Machine-learning estimates, not calculations

We ran ML-estimated HSE06 on a complex of a substitutional N dopant and a Li interstitial defect in Ge and found that its binding energy of the complex for EF at the VBM (positive means attraction) is 0.3 eV.

We ran ML-HSE06 on Co diffusing interstitially in ZnTe (3+ charge state) and found that its migration barrier is 0.87 eV.

We ran surrogate HSE06 on a complex of Sc at the B position and a H interstitial defect in h-BN (P6_3/mmc) (remark: shallow levels aren't counted) and found that its transition level (1+/1-) above Ev is 3.29 eV.

We ran ML-estimated HSE06 on a complex of As at the W position and Li at the W position in 2H-WSe2 and found that its binding energy of the complex for neutral pair from neutral constituents (positive means attraction) is 0.88 eV.

We ran ML-predicted HSE06 on Hf on Zn's site next to interstitial Mn in zinc-blende ZnS (F-43m) and found that its binding energy of the complex for (Hf_Zn-Mn_i)[0] from Hf_Zn[0] + Mn_i[0] (positive means attraction) is 0.83 eV.

We ran estimated HSE06 on a complex of Ag at the Mo position and Mg at the Mo position in molybdenite (MoS2) (P6_3/mmc) and found that its binding energy of the complex for neutral pair from neutral constituents (positive means attraction) is 1.15 eV.

When Ga on Si's site next to Pd on Si's site in diamond cubic Si (Fd-3m) is calculated with ML-predicted HSE06 (remark: shallow levels aren't counted), the acceptor level (0/1-) above Ev is 0.78 eV.

When Sn on W's site next to Ta on W's site in 2H-WS2 (P63/mmc) is calculated with ML-predicted HSE06, the binding energy of the complex for (Sn_W-Ta_W)[3-] from Sn_W[2-] + Ta_W[1-] (positive means attraction) is -1.05 eV.